# Surrogate-model predictions for known or invented materials (not first-principles results)

Task: estimate the ML-DFT-r2SCAN result for Li2O12Sb2SeTe [R3m, rhombohedral].
Answer: electronic permittivity by r2SCAN 4.00

Task: estimate the ML-DFT-HSE06 result for BiGa2O6Sc [R-3, rhombohedral].
Answer: electronic permittivity 4.51

Task: estimate the ML-DFT-HSE06 result for Cr2O8OsW [I41md, tetragonal].
Answer: electronic permittivity 7.07

Task: estimate the ML-DFT-HSE06 result for F2O4RbSbTe [Pna21, orthorhombic].
Answer: electronic permittivity 2.97

Task: estimate the ML-DFT-r2SCAN result for Ag5Ba2O6Y [C2/m, monoclinic].
Answer: electronic permittivity 5.35

Q: What does ML-DFT-HSE06 give for CaAl2O4 [P2]?
A: The electronic permittivity is 2.73.

Task: estimate the ML-DFT-r2SCAN result for AlGaO5Si [Immm, orthorhombic].
Answer: electronic permittivity 3.13

Task: estimate the ML-r²SCANh result for GeO8Sr6 [Ccc2, orthorhombic].
Answer: electronic permittivity 3.16

Task: estimate the ML-r²SCAN and r²SCAN+rVV10 result for Al4MgS7 [F-43m, cubic].
Answer: electronic permittivity 4.90

Q: What does ML-DFT-HSE06 give for CaF6Zn2 [C2/m, monoclinic]?
A: The electronic permittivity is 2.08.

Q: What does ML-DFT-HSE06 give for FrMnI3 [P63/mmc]?
A: The electronic permittivity is 3.82.

Q: What does ML-HSE06, on the structure from r²SCAN+U give for MgNd2O4 [I4/mmm, tetragonal]?
A: The electronic permittivity is 4.10.